{"formula": "Ba₂CaCdS₄", "sg": "P2/m, #10", "xc": "ML-r²SCAN+rVV10 shifted to the HSE06 gap", "absorption threshold for vertical transitions at α = 10 μm⁻¹ [eV]": 3.82}
{"formula": "Ca₃Sb₈Se₁₅", "sg": "C2/c, #15", "xc": "ML-r²SCAN+rVV10 shifted to the HSE06 gap", "absorption threshold for vertical transitions at α = 10 μm⁻¹ [eV]": 1.88}
{"formula": "MoNiS₄", "sg": "P2₁/c, #14", "xc": "ML-r²SCAN+U shifted to the HSE06 gap", "absorption threshold for vertical transitions at α = 10 μm⁻¹ [eV]": 1.90}
{"formula": "SrLaFeMoO6", "sg": "P1", "xc": "ML-r²SCAN+U shifted to the HSE06 gap", "absorption threshold for vertical transitions at α = 10 μm⁻¹ [eV]": 1.93}